Machine-learning estimates for real and hypothetical materials.

a-Si-Sr-Sc-O (cation ratio Si:Sr:Sc = 44:33:23) | an ML model of a learned potential | mass density 3.5 g/cm^3
Ba3Ge4 (#115) | ML-GGA-PBEsol | bulk resistivity at room temperature 146 uOhm cm
Sr2YRuO6 (#14), at 300 K | ML-r²SCAN | lattice thermal conductivity κ_pure of isotopically pure material 3 W/m-K
Nb5Cu4Cd5 (#65) | ML-r2SCAN+U | shear modulus G 40 GPa
MgZrCoPt (#216) | ML-r²SCAN | free-carrier plasma frequency 3.7 eV
Er8ZrCuSb7Pd7 (#216) | ML-r²SCAN | mh 0.5 m_e
amorphous SiO2–HfO2 dielectric stack whose Be–V–O interlayer contains 3.6×10¹⁴ cations per square centimetre (50% Be and 50% V) | ML-r²SCAN (remark: a learned potential made the glass; this method failed a lab check; the HfO2 is largely crystalline) | ΔVT -0.01 V
PdTe2 contact to ML BiOBr | ML-r2SCAN+rVV10 | rigid work of separation 0.2 J/m²
amorphous Si31Ge47O22 | ML-r2SCAN+rVV10 (remark: a learned potential made the glass) | Young's modulus of elasticity 85 GPa
Sc6ZnNiOs5 (#140) | ML-r²SCAN | incompressibility 159 GPa
ZnWO4(110) (P2/c)/MoSe2(0001) (P6_3/mmc) interface | ML-r2SCAN+rVV10 with HSE06 band edges | valence-band edge of the film above that of the substrate -3.3 eV
Ga2ZrIn (#123) | ML-r²SCAN | free-carrier plasma frequency 6.7 eV
MoIr3/GaAs(110) interface | ML-r2SCAN with HSE06 band edges (remark: this method failed a lab check) | Schottky barrier height for electrons 0.4 eV
amorphous arsenic-antimony-selenium-sulfur (55 at.% As, 4 at.% Sb, 39 at.% Se and 2 at.% S) | an ML model of a learned potential | mass density 4.4 g/cm^3
Li5Ca3Al2 (P4/mbm) | ML-r²SCAN | shear modulus G 14 GPa
amorphous tellurium-sulfur (32 at.% Te and 68 at.% S) | ML-r2SCAN+rVV10 (remark: a learned potential made the glass) | Young's modulus of elasticity 14 GPa